pretty sure the ML-estimated lattice parameter of cubic Cu1 Pt3 (No. 221) is 3.800 Å
Li0.88Ag0.12GaSe2 (room temperature) — ML-estimated bandgap: 1.78 electron-volts
> what's the room-temperature ML-estimated coefficient of thermal expansion of hexagonal In0.0394Ga0.958Se0.6016S0.401 (No. 194)?
10 10⁻⁶ K⁻¹
The reference value for the ML-estimated band gap of Br3 Fe1 O9 is 2.3 eV.
Input parameters for Ga2 H12 N3 O12 P3: ML-estimated volume per atom = 8.96 Å³
ML-estimated Debye temperature [Ga1 Ni1 Zr1] = 364 K
The ML-estimated elastic constant C11 shown by B2 Mn3 O12 Si3 is 220 GPa.
CaZrO0.2S2.8 has an ML-estimated band gap of 2.02 eV at room temperature.
material=AlPSe4, property=ML-estimated elastic constant c13, value=21.9 gigapascals
The standard ML-estimated incompressibility of Fe3 N1 O7 is 171 gigapascals.
Recall that the ML-estimated unit-cell parameter a of tetragonal Ag1 As1 Zn1 [No. 129] is 4.856 Å.
Recall: the ML-estimated electron effective mass m_e* of Na0.4Li2Ag0.6Sb is 0.15 m₀.